Machine-learning estimates, not calculations

At the ML-estimated r2SCAN+rVV10 level, tetragonal HgCdTe2(100) [zincblende (110)] deposited on cubic ScAuSn(110) shows an ideal work of separation of 1.66 J/m².

At the ML-estimated r2SCAN+rVV10 level, Cu3Au(111) on Ta2C(01−12) (anti-CdI2 structure) (remark: this method has passed no lab check, and failed one on pairs that react) shows an ideal work of separation of 3.52 J/m².